Every entry in this file is a machine-learned estimate of what the listed functional would return, not a calculated or measured result. Some random noise has been added.

Note that the ML-estimated r2SCAN interface segregation energy (referenced to the dopant inside the semiconductor, negative if the best interface site attracts it) for the F interstitial at the boundary between Si(100) and a film of a-AlO₁.₂₉N₀.₁₄ (remark: an idealized interface; a learned potential made the glass) is about -1.7 eV.
The ML-estimated r2SCAN value of the work of separation (relaxed, with the impurity staying on whichever surface gives the lower energy) for the Cu(111)/MoO₃(100) (molybdite structure) boundary decorated with a sheet density of 3.5e14 Cl atoms per cm² (remark: not checked against measurements) is 0.4 J m-2.
The ML-estimated HSE06 prediction for the interstitial trapping energy (energy before capture minus energy after, neutral charge states throughout) of interstitial Mn trapped by a cluster of one S substituted next to a vacancy in diamond cubic Si (Fd-3m) is about 3.3 eV.
With exchange and correlation described by ML-estimated HSE06, the binding energy for an adsorbed Mo atom next to one Pd atom in place of a host W atom in ML WSe₂ (remark: all defects neutral) is 4.68 eV.
We consider TiN(001) on Ta₂C(01-11) (anti-CdI2 structure) with Cl at 0.29 monolayer coverage between them (remark: this method has passed no lab check, and failed one on pairs that react), for which the ML-estimated r²SCAN+rVV10 work of separation (relaxed, with the impurity staying on whichever surface gives the lower energy) is 0.8 J m-2.
Within the ML-estimated r2SCAN approximation, the segregation energy (energy change on moving the dopant from inside the semiconductor to its most stable interface site) for the Cu₃Se₂/Si(110) heterointerface hosting the Co_i defect (remark: an idealized interface) takes the value -1.8 eV.
ML-estimated HSE06 puts the binding energy for neutral pair from neutral constituents (energy cost of separating the pair) for a Li–Si defect pair (Li<sub>i</sub>–Si<sub>S</sub>) in tungstenite (tungsten disulfide) (#194) at 1.3 eV.
ML-estimated r2SCAN puts the energy of segregation (dopant at the optimal interface site minus dopant in the semiconductor) for interstitial Fe at the boundary between Si(100) and a film of Er (remark: an idealized interface) at -2.59 eV.
Within ML-estimated r2SCAN, the best-site segregation energy (interface minus semiconductor interior) for one Bi atom in place of a host Si atom where NiGe meets Si(110) (remark: an idealized interface) comes to about -1.5 eV.
Next is an interface holding Mn at 0.80 monolayer coverage between CuPd(110) and PtCoO₂(11-20) (delafossite structure) (remark: this method has passed no lab check, and failed one on pairs that react), where ML-estimated r²SCAN+rVV10 puts the relaxed work of separation at about 4.32 J m-2.
In the ML-estimated HSE06 description of N on Ge's site next to S on Si's site in zinc-blende SiGe (F-43m, an ordered alloy), the binding energy for neutral pair from neutral constituents (> 0 is attractive) is 2.4 eV.
The ML-estimated r2SCAN result for the relaxed separation work of Mo(110) on V-terminated V₃Si(001) (A15 structure) with Cl at an areal density of 11.5 nm^-2 where the two meet (remark: not checked against measurements) is 1.3 J m-2.
Our ML-estimated r²SCAN+rVV10 estimate of the film-substrate work of separation (including relaxation, with the impurity remaining on the surface where it is more stable) for the Ir(111)/RuB₂(110) (ruthenium diboride structure) interface after the addition of 6.1e14 atoms/cm² of B (remark: this method has passed no lab check, and failed one on pairs that react) is about 3.5 J m-2.
Estimated pair binding energy (> 0 is attractive) for neutral defects for the (Sc(i)–Au(i)) defect complex in monoclinic hafnium oxide (ML-estimated HSE06): 2.39 eV.
